{"compound": "CdAg2GeTe2S2", "space_group": "C2", "method": "ML-r²SCAN+rVV10 and r²SCAN", "largest longitudinal g [mV m/N]": 62}
{"compound": "AgZn2AlO4", "space_group": "I-42m", "method": "ML-DFT (r2SCAN)", "largest longitudinal g [mV m/N]": 82}
{"compound": "TiAlCa2Ge2O9F", "space_group": "P1", "method": "ML-DFT (r2SCAN)", "largest longitudinal g [mV m/N]": 15}
{"compound": "FeTi(PO4)3", "space_group": "P1", "method": "ML-r²SCAN and HSE06", "largest longitudinal g [mV m/N]": 50}
{"compound": "Ge4SiSe6", "space_group": "Cc", "method": "ML-DFT (r2SCAN)", "largest longitudinal g [mV m/N]": 196}
{"compound": "AlNiTeO6", "space_group": "C2", "method": "ML-PBEsol+U", "largest longitudinal g [mV m/N]": 37}
{"compound": "AgMg2AlO4", "space_group": "I-42m", "method": "ML-DFT (r2SCAN)", "largest longitudinal g [mV m/N]": 76}
{"compound": "Al2SbAs", "space_group": "I-42d", "method": "ML-r²SCAN+rVV10 and r²SCAN", "largest longitudinal g [mV m/N]": 9}
{"compound": "HgSrSe2", "space_group": "Pmc21", "method": "ML-r²SCAN+rVV10 and r²SCAN", "largest longitudinal g [mV m/N]": 131}
{"compound": "Hg2Zn2Te3S2", "space_group": "Pmn21", "method": "ML-DFT (r2SCAN)", "largest longitudinal g [mV m/N]": 41}
{"compound": "BeCaBaSb2", "space_group": "Cmc21", "method": "ML-r²SCAN+rVV10 and r²SCAN", "largest longitudinal g [mV m/N]": 67}
{"compound": "AlCa2AgSe4", "space_group": "I-42m", "method": "ML-DFT (r2SCAN)", "largest longitudinal g [mV m/N]": 185}
{"compound": "B2AsPS6", "space_group": "R3", "method": "ML-r²SCAN+rVV10 and r²SCAN", "largest longitudinal g [mV m/N]": 106}
{"compound": "Ga5LiS8", "space_group": "F-43m", "method": "ML-DFT (r2SCAN)", "largest longitudinal g [mV m/N]": 15}
{"compound": "Mg8Te7Se", "space_group": "F-43m", "method": "ML-r²SCAN+rVV10 and r²SCAN", "largest longitudinal g [mV m/N]": 70}
{"compound": "HgSeP", "space_group": "P3m1", "method": "ML-r²SCAN+rVV10 and r²SCAN", "largest longitudinal g [mV m/N]": 139}
{"compound": "Ag6BP2S9", "space_group": "P312", "method": "ML-DFT (r2SCAN)", "largest longitudinal g [mV m/N]": 91}
{"compound": "Zn2SiGeSb3As", "space_group": "C2", "method": "ML-DFT (r2SCAN)", "largest longitudinal g [mV m/N]": 12}
{"compound": "BaCa3Mn2O8", "space_group": "Cmm2", "method": "ML-r²SCAN+U and HSE06", "largest longitudinal g [mV m/N]": 15}
{"compound": "Ni7CaO8", "space_group": "P3m1", "method": "ML-DFT (r2SCAN)", "largest longitudinal g [mV m/N]": 24}
{"compound": "W2SeS3", "space_group": "P3m1", "method": "ML-r²SCAN+rVV10 and r²SCAN", "largest longitudinal g [mV m/N]": 10}
{"compound": "NiTiSbO6", "space_group": "P42nm", "method": "ML-r²SCAN+U and HSE06", "largest longitudinal g [mV m/N]": 15}
{"compound": "BaZnSe2", "space_group": "Pmc21", "method": "ML-r²SCAN+rVV10 and r²SCAN", "largest longitudinal g [mV m/N]": 55}
{"compound": "K2Ba3Na4Sn3S12", "space_group": "I-42m", "method": "ML-DFT (r2SCAN)", "largest longitudinal g [mV m/N]": 107}
{"compound": "Ag2SrSiSe3Te", "space_group": "P1", "method": "ML-r²SCAN+rVV10 and r²SCAN", "largest longitudinal g [mV m/N]": 120}
{"compound": "RhPSe", "space_group": "P213", "method": "ML-DFT (r2SCAN)", "largest longitudinal g [mV m/N]": 7}
{"compound": "InGa3P4", "space_group": "P-43m", "method": "ML-DFT (r2SCAN)", "largest longitudinal g [mV m/N]": 10}
{"compound": "AlBaGeI", "space_group": "P3m1", "method": "ML-DFT (r2SCAN)", "largest longitudinal g [mV m/N]": 42}
{"compound": "Cu3As4O6F6", "space_group": "R3", "method": "ML-r²SCAN+U and HSE06", "largest longitudinal g [mV m/N]": 218}
{"compound": "TaVFeO6", "space_group": "P42nm", "method": "ML-r²SCAN+U and HSE06", "largest longitudinal g [mV m/N]": 4}
{"compound": "Zn7SrO8", "space_group": "P3m1", "method": "ML-DFT (r2SCAN)", "largest longitudinal g [mV m/N]": 132}
{"compound": "HgBaSe2", "space_group": "Pmc21", "method": "ML-r²SCAN+rVV10 and r²SCAN", "largest longitudinal g [mV m/N]": 81}